Estimated by a model fitted to DFT

We ran estimated HSE06 on the Hf_Ti-Ni_Sr complex in tetragonal SrTiO3 (I4/mcm) and found that its charge-conserving binding energy for Hf_Ti(0) + Ni_Sr(-1) → Hf_Ti–Ni_Sr(-1) is 0.03 eV. We ran surrogate HSE06 on Sn at a site normally held by Ga in the first coordination shell of Mg occupying one In site in InGaZnO4 (P2/m) (an ordered alloy) and found that its pair binding energy at total charge +1 is 0.05 eV. When a complex of an Ag_Zn substitution and a vacancy on the Te site in zinc-blende ZnTe is calculated with ML-predicted HSE06, the binding energy, neutral complex from neutral partners is 1.12 eV. We ran estimated HSE06 on Li on Be's site next to Ti on Be's site in wurtzite BeO (P63mc) and found that its binding energy (attraction positive) for Li_Be(-1) + Ti_Be(+1) → Li_Be–Ti_Be(0) is 0.75 eV. When a complex of an extra, interstitial Cu atom and a Li atom at an interstitial site in 4H-SiC (P63mc) is calculated with estimated HSE06, the charge-neutral pair binding energy is 1.8 eV. We ran surrogate HSE06 on Mg in place of one Ce atom next to a missing Ce atom in fluorite CeO2 and found that its binding energy (positive if they attract) (Mg_Ce(0) + v_Ce(0) → Mg_Ce–v_Ce(0)) is 1.33 eV. When B on Hf's site next to Lu on Hf's site in monoclinic HfO2 (P21/c) is calculated with surrogate HSE06, the binding energy for E_F pinned at the conduction band's bottom is -0.34 eV. When a Ga_Si substitution next to a Cl interstitial in Si-I is calculated with surrogate HSE06, the energy gain upon Ga_Si(-1) + Cl_i(+1) → Ga_Si–Cl_i(0) is 0.76 eV. We ran estimated HSE06 on Ag on Zr's site next to Ta on Hf's site in Hf0.5Zr0.5O2 in hafnia's polar orthorhombic form, with Hf and Zr in alternate (001) planes and found that its charge-neutral pair binding energy is 4.18 eV. When the Li_Zn-Sr_Zn complex in wurtzite ZnO (P63mc) is calculated with ML-predicted HSE06, the binding energy of the pair in charge state -1 is 0.1 eV. When Sn on Ga's site next to interstitial Ni in zinc-blende GaAs is calculated with ML-predicted HSE06, the binding energy (positive if they attract) (Fermi level at mid-gap) is 0.04 eV. We ran estimated HSE06 on Be on Ga's site next to Sr on Ga's site in zinc-blende GaP and found that its binding energy of the pair in charge state -2 is -0.09 eV. When Cl on O's site next to S on O's site in hexagonal La2O3 is calculated with surrogate HSE06, the reaction energy gain for Cl_O(-1) + S_O(0) → Cl_O–S_O(-1) is 0.45 eV. When an interstitial K atom next to substitutional Br on the O site in α-quartz SiO2 is calculated with estimated HSE06, the binding energy of the complex formed via Br_O(-1) + K_i(-1) → Br_O–K_i(-2) is 0.12 eV. We ran surrogate HSE06 on Cd on W's site next to P on Se's site in 2H-WSe2 (P63/mmc) and found that its fixed-charge binding energy (q = -3) is -0.89 eV. We ran ML-HSE06 on the O-on-N substitution next to interstitial C in w-AlN and found that its pair binding energy for a Fermi level at the valence band's top is -2.75 eV. When the nearest-neighbour pair of the Sr_Zn substitutional defect and Se on the S sublattice in zinc-blende ZnS is calculated with ML-predicted HSE06, the binding energy of the neutral pair is -0.01 eV. When Ca on Zr's site next to Te on O's site in monoclinic ZrO2 (P21/c) is calculated with ML-predicted HSE06, the binding energy associated with Ca_Zr(0) + Te_O(+2) → Ca_Zr–Te_O(+2) is 2.72 eV. When interstitial Cl as a nearest neighbour of the Li_Ca substitutional defect in cubic CaF2 is calculated with ML-HSE06, the association energy for Li_Ca(+1) + Cl_i(+1) → Li_Ca–Cl_i(+2) is 1.25 eV. We ran ML-HSE06 on a Pd atom occupying a Ge site paired with a N atom at an interstitial site in germanium and found that its binding energy (attraction positive) for Pd_Ge(0) + N_i(0) → Pd_Ge–N_i(0) is 1.19 eV. We ran ML-HSE06 on a complex of the Cu interstitial and the F interstitial at nearest-neighbour separation in bixbyite Y2O3 and found that its complex binding energy for total charge -2 is 0.03 eV. When As replacing an O atom paired with Ga on the Mg site in rock-salt MgO is calculated with estimated HSE06, the pair binding energy at total charge -2 is 0.54 eV. When P on N's site next to Si on B's site in hexagonal BN is calculated with ML-estimated HSE06, the binding energy (positive if they attract) (between neutral defects) is 0.5 eV. When the first-neighbour pair formed by As on the C sublattice and an extra K atom between lattice sites in diamond is calculated with surrogate HSE06, the binding energy associated with As_C(0) + K_i(+1) + e⁻ → As_C–K_i(0) is 1.38 eV.